# Approximate values from a learned model (not first-principles results)

Ge20Si20Ga8S40Se12 glass
functional: ML-r²SCAN+D3
remark: a learned potential made the glass
formation energy: -0.35 eV/atom

60.4MgO-25.8Al2O3-13.8SiO2 glass (mol%)
functional: ML-r2SCAN
remark: a learned potential made the glass
formation energy: -2.98 eV/atom

Si23Sb8Te62Se7 glass
functional: ML-r²SCAN+D3
remark: a learned potential made the glass
formation energy: -0.01 eV/atom

Al0.34Si0.3Sc0.24Ti0.12O0.927N0.522 glass
functional: ML-r2SCAN
remark: a learned potential made the glass
formation energy: -2.47 eV/atom

amorphous Si83Mg17 oxynitride with 24% N
functional: ML-r2SCAN
remark: a learned potential made the glass
formation energy: -2.39 eV/atom

amorphous Al61Si39 oxynitride with 20% N
functional: ML-r2SCAN
remark: a learned potential made the glass
formation energy: -2.61 eV/atom

amorphous Al oxynitride with 36% N
functional: ML-r2SCAN
remark: a learned potential made the glass
formation energy: -2.35 eV/atom

amorphous Si54Al41Y5 oxynitride with 32% N
functional: ML-r2SCAN
remark: a learned potential made the glass
formation energy: -2.37 eV/atom

57.6SiO2-25MgO-8.7Al2O3-8.7TiO2 glass (mol%)
functional: ML-r2SCAN
remark: a learned potential made the glass
formation energy: -2.97 eV/atom

amorphous Sr32Si28Ta21Al19 oxide
functional: ML-r2SCAN
remark: a learned potential made the glass
formation energy: -3.14 eV/atom

Si0.47Al0.41Sr0.12O1.001N0.45 glass
functional: ML-r2SCAN
remark: a learned potential made the glass
formation energy: -2.43 eV/atom

amorphous As19Se74Te7
functional: ML-r²SCAN+D3
remark: a learned potential made the glass
formation energy: 0.05 eV/atom

As41S35Se24 glass
functional: ML-r²SCAN+D3
remark: a learned potential made the glass
formation energy: -0.04 eV/atom

amorphous Ta53Al25Si17Sr5 oxide
functional: ML-r2SCAN
remark: a learned potential made the glass
formation energy: -3.01 eV/atom

Ge17Sb5Te67Se11 glass
functional: ML-r²SCAN+D3
remark: a learned potential made the glass
formation energy: 0.04 eV/atom

66SiO2-34SrO glass (mol%)
functional: ML-r2SCAN
remark: a learned potential made the glass
formation energy: -3.07 eV/atom